compound	functional	remark	electron barrier height [eV]
Sc5Sn3 on Ga2AsSb(110)	ML-r2SCAN with HSE06 band edges	this method failed a lab check	0.01
ScP/InAlAs2(001) interface	ML-r2SCAN with HSE06 band edges	this method failed a lab check	0.62
LaS/SiGe(100) interface	ML-r2SCAN with HSE06 band edges	this method failed a lab check	0.76
Ti2Ga3/AlN(0001) interface	ML-r2SCAN with HSE06 band edges	this method failed a lab check	2.59
ScB2/Si(111) interface, with S segregated at the interface	ML-r2SCAN with HSE06 band edges	this method failed a lab check	0.37
OsB2 on 6H-SiC(000-1)	ML-r2SCAN with HSE06 band edges	this method failed a lab check	1.02
RhSi on GaN(10-10)	ML-r2SCAN with HSE06 band edges	this method failed a lab check	0.86
VSb2 on BAs(001)	ML-r2SCAN with HSE06 band edges	this method failed a lab check	1.25
CoAl on β-Ga2O3(010)	ML-r2SCAN with HSE06 band edges	this method failed a lab check	0.19
ZrAg/ZnO(0001) interface	ML-r2SCAN with HSE06 band edges	this method failed a lab check	-0.58
ZrSi on H-terminated diamond(111)	ML-r2SCAN with HSE06 band edges	this method failed a lab check	4.34
NiAs2 on InP(001)	ML-r2SCAN with HSE06 band edges	this method failed a lab check	0.51
CrP2 on GaAs(110)	ML-r2SCAN with HSE06 band edges	this method failed a lab check	0.62
FeSn/AlN(0001) interface	ML-r2SCAN with HSE06 band edges	this method failed a lab check	2.15
LaRh2/AlGaN2(10-10) interface	ML-r2SCAN with HSE06 band edges	this method failed a lab check	2.36
AuCu/c-BN(001) interface	ML-r2SCAN with HSE06 band edges	this method failed a lab check	3.42
La3Sn7/SiGe(110) interface	ML-r2SCAN with HSE06 band edges	this method failed a lab check	0.78
Ta2Ni on ZnTe(001)	ML-r2SCAN with HSE06 band edges	this method failed a lab check	1.48
Cd on ZnO(0001)	ML-r2SCAN with HSE06 band edges	this method failed a lab check	-0.32
VCoSi/6H-SiC(000-1) interface	ML-r2SCAN with HSE06 band edges	this method failed a lab check	1.22
PdGa on InP(110)	ML-r2SCAN with HSE06 band edges	this method failed a lab check	0.41
Zr2Rh on Si(001), with segregated F	ML-r2SCAN with HSE06 band edges	this method failed a lab check	0.33
Pt2Ga3/β-Ga2O3(100) interface	ML-r2SCAN with HSE06 band edges	this method failed a lab check	0.51
YIn3/Si(100) interface	ML-r2SCAN with HSE06 band edges	this method failed a lab check	0.16
LaOs2/β-Ga2O3(010) interface	ML-r2SCAN with HSE06 band edges	this method failed a lab check	0.22
ErPt3 on Si(001)	ML-r2SCAN with HSE06 band edges	this method failed a lab check; 4f levels left out	0.58
ScNiSi/3C-SiC(110) interface	ML-r2SCAN with HSE06 band edges	this method failed a lab check	0.55
YIn on Si(111), with segregated Mo	ML-r2SCAN with HSE06 band edges	this method failed a lab check	0.36
TaSi2 on Ge(111)	ML-r2SCAN with HSE06 band edges	this method failed a lab check	0.61
ErSi/H-terminated diamond(100) interface	ML-r2SCAN with HSE06 band edges	this method failed a lab check; 4f levels left out	3.90
ZrIr2/AlGaN2(0001) interface	ML-r2SCAN with HSE06 band edges	this method failed a lab check	1.60
Pt3Sn/CdTe(001) interface	ML-r2SCAN with HSE06 band edges	this method failed a lab check	0.42